Q: What does ML-r2SCAN+rVV10 give for MgCN$_2$(01$\bar{1}$2) deposited on MgF$_2$(110) (remark: this method failed a lab check)?
A: The interfacial work of separation is 0.72 J/m2.

Q: What does ML-r2SCAN+rVV10 give for Ti$_4$O$_5$(101) deposited on Sr(0001) (remark: this method failed a lab check)?
A: The interfacial work of separation is 1.92 J/m2.

Task: estimate the ML-r2SCAN+rVV10 result for Ga$_2$AsP(112) [zincblende (110)] deposited on Pm(0001), fit 2 (remark: this method failed a lab check).
Answer: interfacial work of separation 2.38 J/m2

Task: estimate the ML-r2SCAN+rVV10 result for CoSn(0001) deposited on Pd$_2$Ge(11$\bar{2}$1) (remark: this method failed a lab check).
Answer: interfacial work of separation 3.19 J/m2

Task: estimate the ML-r2SCAN+rVV10 result for hexagonal BN(0001) deposited on Ca$_2$Ta$_2$O$_7$(110) (remark: this method failed a lab check).
Answer: interfacial work of separation 0.34 J/m2

Q: What does ML-r2SCAN+rVV10 give for P-31m CdAs2O6(10-11) on Pmc21 AlGaN2(100) [wurtzite (11-20)] (remark: this method failed a lab check)?
A: The interfacial work of separation is 2.03 J/m2.

Task: estimate the ML-r2SCAN+rVV10 result for BaO$_2$(001) deposited on As$_2$Se$_3$(010) (remark: this method failed a lab check).
Answer: interfacial work of separation 0.35 J/m2

Task: estimate the ML-r2SCAN+rVV10 result for AlInN$_2$(100) [wurtzite (11-20)] deposited on CdTe(110) (remark: this method failed a lab check).
Answer: interfacial work of separation 0.75 J/m2